Machine-learning estimates for materials that may not exist (not calculations)

ScPd3 on ZnO(10-10) by ML-r²SCAN → areal energy density of the interface -0.76 J/m²
GaAs0.3125Sb0.6875/In0.25Al0.0625Ga0.6875As0.1875Sb0.8125 on InAs0.625P0.375(001) by ML-HSE06 with spin–orbit coupling (remark: this method failed a lab check) → electron barrier from GaAs<sub>0.3125</sub>Sb<sub>0.6875</sub> into In<sub>0.25</sub>Al<sub>0.0625</sub>Ga<sub>0.6875</sub>As<sub>0.1875</sub>Sb<sub>0.8125</sub> 0.09 eV
β-Ga2O3/β-Al1.5Ga0.5O3 on β-Ga2O3(001) by an ML model of a dielectric-dependent hybrid with spin–orbit coupling (remark: this method failed a lab check) → electron barrier from β-Ga<sub>2</sub>O<sub>3</sub> into β-Al<sub>1.5</sub>Ga<sub>0.5</sub>O<sub>3</sub> 1.26 eV
triclinic CoCu<sub>2</sub>Lu<sub>4</sub>O<sub>8</sub> (space group P-1, no. 2) by ML-PBEsol+U → ε(0) 13.4
Zr3TiSn4O12 (space group P1) by ML-HSE06 → predicted band gap 3.01 eV
triclinic AuCu<sub>3</sub>O<sub>7</sub>Sr<sub>3</sub> (space group P1, no. 1) by ML-r²SCAN → predicted band gap 0.32 eV
monoclinic GeK<sub>2</sub>Te<sub>4</sub> (space group P2<sub>1</sub>/c, no. 14) by ML-HSEsol → predicted band gap 1.70 eV
hexagonal Ba<sub>5</sub>Sn<sub>10</sub>Zn<sub>18</sub> (space group P-6m2, no. 187) by ML-r²SCAN → predicted band gap 0.00 eV
Na6Ga7Te3W9O49 (space group Cmme) by ML-r²SCAN → E<sub>f</sub> -2.04 eV atom⁻¹
orthorhombic Ca<sub>2</sub>MgSe<sub>3</sub> (space group Pnma, no. 62), (101) face by ML-r²SCAN → specific surface energy 0.53 J/m²
tetragonal AsSn<sub>2</sub>Te (space group P4mm, no. 99) by ML-r²SCAN+rVV10 → E<sub>f</sub> -0.10 eV atom⁻¹
hexagonal Au<sub>2</sub>MgPdSr<sub>4</sub> (space group P-6m2, no. 187) by ML-r²SCAN+rVV10 → bulk modulus B 26.8 GPa
hexagonal BF<sub>3</sub>Ni<sub>3</sub>O<sub>3</sub> (space group P6<sub>3</sub>/m, no. 176) by ML-HSE06 → predicted band gap 5.35 eV
P-3m1 CaMg2As2(0001) on P42/mnm NiF2(100) by ML-r²SCAN+rVV10 with HSE06 band edges → hole barrier from CaMg<sub>2</sub>As<sub>2</sub> into NiF<sub>2</sub> 3.81 eV
V<sub>2</sub>CS<sub>2</sub> bilayer by ML-r²SCAN+rVV10 (remark: this method failed a lab check) → work of separation W<sub>sep</sub> 0.401 J/m²
tetragonal H<sub>3</sub>NaO<sub>3</sub>Zn (space group P4<sub>2</sub>bc, no. 106) by ML-r²SCAN → bulk modulus B 37.8 GPa
orthorhombic Ge<sub>2</sub>Ta (space group Fmmm, no. 69), (001) face by ML-r²SCAN → specific surface energy 1.65 J/m²
monoclinic F<sub>44</sub>Na<sub>14</sub>Sn<sub>6</sub>Zn<sub>3</sub> (space group P2<sub>1</sub>/c, no. 14) by ML-r²SCAN → shear modulus 22.8 GPa
orthorhombic Mo<sub>3</sub>Nb<sub>2</sub>Ti (space group Cmmm, no. 65), (131) face by ML-r²SCAN → workfunction 4.56 eV
lithium oxide (111) (antifluorite type) covered by CuZn(110) by ML-r²SCAN+rVV10 (remark: this method failed a lab check) → W<sub>sep</sub> 0.53 J/m²
orthorhombic OZn<sub>2</sub> (space group Cmc2<sub>1</sub>, no. 36), (310) face by ML-r²SCAN → specific surface energy 0.66 J/m²
tetragonal MnPd<sub>5</sub>Sn (space group P4/mmm, no. 123) by ML-r²SCAN → E<sub>f</sub> -0.42 eV atom⁻¹
orthorhombic CuRbSe<sub>2</sub> (space group P222<sub>1</sub>, no. 17), (130) face by ML-r²SCAN+rVV10 → specific surface energy 0.33 J/m²
cuprite Cu<sub>2</sub>O, B substituting for O by ML-HSE06 (remark: further charges may be stable) → (0/-) level relative to the valence band maximum 1.02 eV